Surrogate-model predictions

| formula | symmetry | system | theory | remark | result |
|---|---|---|---|---|---|
| diamond | - | nearest-neighbor pair of a lithium atom at an interstitial site and gallium in place of one carbon atom | ML-estimated HSE06 | - | binding energy of the neutral pair 5.6 eV |
| α-Al2O3 | - | extra Mn atom between lattice sites adjacent to the Ga_O substitutional defect | ML-estimated HSE06 | shallow levels aren't counted | transition level above valence band (+5/+4) 1.88 eV |
| zinc-blende GaAs | - | one F atom in place of a host As atom with a single Ga atom replacing As as its nearest neighbour | surrogate HSE06 | shallow levels aren't counted | location of ε(+1/0) above the valence band edge 0.24 eV |
| HfZrO4 | Pc | extra F atom between lattice sites as a nearest neighbour of a single C atom replacing O, an ordered alloy | estimated HSE06 | shallow levels aren't counted | transition level above valence band (+4/+3) 1.97 eV |
| zinc-blende GaSb | F-43m | K on Ga's site next to interstitial H | ML-HSE06 | - | binding energy, neutral complex from neutral partners 1.35 eV |
| alpha-quartz SiO2 | P3221 | Fe on Si's site next to Sc on Si's site | ML-estimated HSE06 | - | energy released by the reaction Fe_Si(+1) + Sc_Si(0) → Fe_Si–Sc_Si(+1) 0.8 eV |
| Si2N2O | Cmc21 | Cl on O's site next to a vacancy of N | estimated HSE06 | - | energy gain upon Cl_O(+1) + v_N(+1) → Cl_O–v_N(+2) -0.33 eV |
| wurtzite GaN | P63mc | Cu at an interstitial site and the C_Ga substitutional defect on neighbouring sites | ML-predicted HSE06 | - | binding energy of the pair in charge state +3 0.42 eV |
| ferroelectric orthorhombic hafnium oxide | - | complex formed by a sulfur atom occupying an oxygen lattice site and a vanadium interstitial defect | ML-hybrid DFT (HSE06) | - | binding energy (positive if they attract) (S_O(+2) + vanadium_i(+3) → S_O–vanadium_i(+5)) -0.57 eV |
| rhombohedral LaAlO3 | - | B replacing a La atom next to W at an Al site | ML-HSE06 | shallow levels aren't counted | transition level above valence band (-1/-2) 4.62 eV |
| ZB InP | - | Ag at a site normally held by In and O at a site normally held by P side by side | ML-HSE06 | - | binding energy (positive if they attract) (Ag_In(-2) + O_P(+1) → Ag_In–O_P(-1)) 1.26 eV |
| bixbyite Sc2O3 | - | complex of lanthanum in place of one scandium atom and substitutional tin on the scandium sublattice | ML-predicted HSE06 | shallow levels aren't counted | energy of the +1/-1 transition above the valence band top 4.34 eV |